Approximate values from a learned model for possibly hypothetical materials

ML-r²SCAN+rVV10 run on PrSbSe2 (R-3m, no. 166) finished: bulk modulus = 49.0 GPa
ML-r²SCAN run on Cr (Im-3m), dilute Mo solute finished: heat of solution from its element = 0.59 eV
ML-r²SCAN+rVV10 run on Cu(100)/1L HfSe2 junction finished: unrelaxed work of separation = 0.94 J/m²
ML-r²SCAN+rVV10 run on NbS2/1L ZrSe2 junction finished: unrelaxed work of separation = 0.27 J/m²